Approximate values from a learned model for possibly hypothetical materials (not calculations).

ML-r2SCAN gives PbNd3O6 (R-3, #148) a directionally averaged lattice thermal conductivity κl at 300 K for a monoisotopic composition (Peierls–Boltzmann equation, r2SCAN) of 4.2 W/m·K. ML-r2SCAN gives CaZnS2 (Pna21) (temperature: 300) a directionally averaged lattice thermal conductivity κl at 300 K for a monoisotopic composition (Peierls–Boltzmann equation, r2SCAN) of 2.51 W/m·K. ML-r2SCAN gives Li11ZrGa12As14N3 (C2/c) (at 300 K) a lattice thermal conductivity κl in the absence of isotopic disorder of 4.0 W/m·K. ML-r2SCAN gives Cs3VS4 (Pnma, #62) (temperature: 300) a directionally averaged lattice thermal conductivity κl at 300 K for a monoisotopic composition (Peierls–Boltzmann equation, r2SCAN) of 0.291 W/m·K. ML-r2SCAN predicts that NaCoTiO4 (Pmmn, #59) (at 300 K) has a lattice thermal conductivity κl in the absence of isotopic disorder of 12.3 W/m·K. ML-r2SCAN gives BiAlO3 (R3c) (temperature: 300) a directionally averaged lattice thermal conductivity κl at 300 K for a monoisotopic composition (Peierls–Boltzmann equation, r2SCAN) of 5.0 W/m·K. ML-r2SCAN+U gives CeTi2Bi2RhO9 (R3m) (at 300 K) a lattice thermal conductivity κl in the absence of isotopic disorder of 2.12 W/m·K. ML-r2SCAN predicts that Na2TlNbSe4 (Fmm2) (at 300 K) has a lattice thermal conductivity κl in the absence of isotopic disorder of 0.36 W/m·K. ML-r2SCAN+rVV10 gives Cs2Nd2ZnSe6 (Cc, #9) (at 300 K) a lattice thermal conductivity κl in the absence of isotopic disorder of 0.59 W/m·K. ML-r2SCAN gives Na16Mg3ZnO12 (Cc, #9) (at 300 K) a lattice thermal conductivity κl in the absence of isotopic disorder of 2.03 W/m·K. ML-r2SCAN+rVV10 predicts that Ga3S4 (Pnnm, #58) (temperature: 300) has a directionally averaged lattice thermal conductivity κl at 300 K for a monoisotopic composition (Peierls–Boltzmann equation, r2SCAN) of 3.10 W/m·K. ML-r2SCAN predicts that ZnAlSiN3 (P2_1, #4) has a directionally averaged lattice thermal conductivity κl at 300 K for a monoisotopic composition (Peierls–Boltzmann equation, r2SCAN) of 62 W/m·K. ML-r2SCAN+rVV10 predicts that Tl2Ag2PaSe4 (C2/m, #12) has a directionally averaged lattice thermal conductivity κl at 300 K for a monoisotopic composition (Peierls–Boltzmann equation, r2SCAN) of 0.48 W/m·K. ML-r2SCAN predicts that CsAs3O5 (R32, #155) (at 300 K) has a lattice thermal conductivity κl in the absence of isotopic disorder of 0.92 W/m·K. ML-r2SCAN+rVV10 gives BiSI (P3m1, #156) (at 300 K) a lattice thermal conductivity κl in the absence of isotopic disorder of 2.26 W/m·K. ML-r2SCAN gives CaSi6N8 (Imm2, #44) a directionally averaged lattice thermal conductivity κl at 300 K for a monoisotopic composition (Peierls–Boltzmann equation, r2SCAN) of 13.9 W/m·K.